Predictions of a model fitted to DFT for known or invented materials

[ML-r2SCAN+D4] rhombohedral Sr5As2S2 (#166): incompressibility = 39.5 GPa
[ML-r²SCAN] Ti15OsSi16 (Cm): incompressibility = 159 GPa
[ML-r²SCAN] tetragonal Ru2SiO6 (#113): incompressibility = 280 GPa
[ML-r2SCAN+U+rVV10] trigonal Ni2CeWRe2O14 (#163): incompressibility = 54 GPa
[ML-r²SCAN] trigonal CaSc2O2 (#156): incompressibility = 69 GPa
[ML-r²SCAN] triclinic Sr4AsI5 (#1): incompressibility = 17.9 GPa
[ML-r²SCAN] Mn2Fe2OSe2F2 (I4/mmm): incompressibility = 81 GPa
[ML-r²SCAN] tetragonal Ru3Ta2C6 (#113): incompressibility = 316 GPa
[ML-r2SCAN+rVV10] Cs2Ca3Ni2P2S10 (C2/m): incompressibility = 30.6 GPa
[ML-r²SCAN] tetragonal Ba4Zr18TeSe29 (#107): incompressibility = 55 GPa
[ML-r²SCAN] K5Na3Ta3Nb5O24 (P1): incompressibility = 132 GPa
[ML-r²SCAN] orthorhombic Li13Y3Al3Si4B42 (#51): incompressibility = 148 GPa
[ML-r²SCAN] tetragonal Hf24ZrSi7O64 (#111): incompressibility = 222 GPa
[ML-r2SCAN+rVV10] orthorhombic Ni3Br (#63): incompressibility = 56 GPa
[ML-r²SCAN] Sc4C2SBr (R-3m): incompressibility = 109 GPa
[ML-r²SCAN] tetragonal Co2IrAuC (#123): incompressibility = 230 GPa